Task: estimate the ML-DFT (r2SCAN) result for NaBe<sub>2</sub>GaS<sub>4</sub> (space group Pc) (temperature: 300).
Answer: mean κ<sub>lat</sub> at 300 K with no phonon–isotope scattering (r2SCAN phonon BTE) 6 W/m·K

Task: estimate the ML-DFT (r2SCAN) result for SnMoSe<sub>5</sub> (space group P3) (at 300 kelvin).
Answer: isotopically pure κ<sub>ph</sub> 4 W/m·K

Q: What does ML-r2SCAN+rVV10 give for Ca<sub>2</sub>SeS (space group P6<sub>3</sub>/mmc) (at 300 kelvin)?
A: The isotopically pure κ<sub>ph</sub> is 9 W/m·K.

Q: What does ML-DFT (r2SCAN) give for Ba<sub>5</sub>Mg<sub>2</sub>Ga<sub>2</sub>C<sub>12</sub>N<sub>12</sub>O<sub>16</sub> (space group R-3) (at 300 kelvin)?
A: The isotopically pure κ<sub>ph</sub> is 2.6 W/m·K.

Task: estimate the ML-DFT (r2SCAN) result for BaHf<sub>15</sub>O<sub>31</sub> (space group P1).
Answer: mean κ<sub>lat</sub> at 300 K with no phonon–isotope scattering (r2SCAN phonon BTE) 5 W/m·K

Q: What does ML-DFT (r2SCAN) give for BaCo<sub>2</sub>S<sub>3</sub> (space group Cmcm)?
A: The mean κ<sub>lat</sub> at 300 K with no phonon–isotope scattering (r2SCAN phonon BTE) is 1.3 W/m·K.

Q: What does ML-DFT (r2SCAN) give for 1:2 ordered perovskite Ba<sub>3</sub>MgTa<sub>2</sub>O<sub>9</sub>?
A: The mean κ<sub>lat</sub> at 300 K with no phonon–isotope scattering (r2SCAN phonon BTE) is 6 W/m·K.

Q: What does ML-DFT (r2SCAN) give for Mg<sub>4</sub>MoWO<sub>8</sub> (space group Pbam) (at 300 kelvin)?
A: The isotopically pure κ<sub>ph</sub> is 10 W/m·K.